Estimated by a model fitted to DFT

Lu on Hf's site next to a vacancy of Hf in HfO2 [Pca21] was studied in ML-HSE06 (remark: shallow levels aren't counted), where its (0/-) defect level above the top of the valence band equals 1.08 eV.
Within estimated HSE06, Zr on C's site next to interstitial C in 4H-SiC [P63mc] is found to have an E_b (Zr(C)^0 + C(i)^2- → (Zr(C)-C(i))^2-, positive if bound) of 1.21 eV.
F in an interstitial position next to Co in an interstitial position in monoclinic zirconium oxide [P2_1/c] was studied in ML-predicted HSE06, where its E_b (n-type limit, E_F = E_c, positive if bound) equals 0.21 eV.